Surrogate-model predictions for materials that may not exist (not first-principles results).

As on Te's site in Al2SnTe [I-42d] (in the growth that favours it most) was studied in ML-r²SCAN+rVV10 with HSE06 band edges (remark: further charges may be stable), where its formation energy for EF in the middle of the band gap equals 0.25 eV. A La self-interstitial in monoclinic NbTaYLaO8 [No. 15] (at the defect's most favorable μ limit) was studied in ML-r²SCAN with HSE06 band edges (remark: further charges may be stable), where its formation energy for EF in the middle of the band gap equals 2.34 eV.